A fitted model's guesses for materials that may not exist

Calculations on Be$_5$N$_2$O$_2$(10-10) (space group #194) with ML-r²SCAN yield an ionization potential (IP) of 5.1 eV.
With ML-r2SCAN+rVV10, we obtain for In$_2$Te$_5$(110) (space group #87) an ionization potential (IP) of 5.4 eV.
Calculations on InLiS$_2$(001) (space group #115) with ML-r²SCAN yield an ionization potential (IP) of 5.4 eV.
With ML-r²SCAN, we obtain for La$_3$S$_6$Sc(110) (space group #36) an ionization potential (IP) of 5.4 eV.
With ML-r²SCAN, we obtain for Ba$_2$NbO$_7$Sb(100) (space group #4) an ionization potential (IP) of 4.8 eV.
Calculations on CaGa$_2$O$_4$(100) (space group #227) with ML-r²SCAN yield an ionization potential (IP) of 5.6 eV.
With ML-r2SCAN+D4, we obtain for the (110) surface of TlInSe2 (space group Fd-3m) an ionization potential (IP) of 4.9 eV.
Calculations on AlN$_3$O$_2$P$_2$(010) (space group #8) with ML-r²SCAN yield an ionization potential (IP) of 6.3 eV.
Calculations on Ca$_3$Hf$_3$MnO$_{12}$Zr(100) (space group #76) with ML-r²SCAN yield an ionization potential (IP) of 3.7 eV.
With ML-r²SCAN, we obtain for AgCl$_4$GaI$_2$Nd(100) (space group #125) (remark: 4f levels left out) an ionization potential (IP) of 6.3 eV.
Calculations on As$_2$CaHfO$_8$(131) (space group #64) with ML-r²SCAN yield an ionization potential (IP) of 7.4 eV.
With ML-r2SCAN+rVV10, we obtain for BiO$_2$ScTe(001) (space group #63) an ionization potential (IP) of 4.6 eV.
With ML-r²SCAN, we obtain for Na$_2$O$_8$Sr$_5$(101) (space group #139) an ionization potential (IP) of 3.5 eV.
With ML-r2SCAN+rVV10, we obtain for BiCaLi(100) (space group #62) an ionization potential (IP) of 2.5 eV.
With ML-r²SCAN, we obtain for HfMg$_6$O$_{10}$V$_2$(001) (space group #11) an ionization potential (IP) of 2.2 eV.
With ML-r²SCAN, we obtain for BiHfNbO$_6$(110) (space group #33) an ionization potential (IP) of 6.3 eV.